# Properties predicted by machine learning for materials that may not exist (not calculations)

Nb3Al2C(100) (P4132)/BN(0001) (P63/mmc) by ML-r2SCAN+rVV10 with HSE06 band edges (remark: this method failed a lab check) → electron barrier height 2.06 eV
Ag2TmZr2 (116) (I4/mmm, no. 139) by an ML model of the study of adsorption in HSE06+D4 (starting from r2SCAN's structures) → F adsorption energy (HSE06+D4) -3.03 eV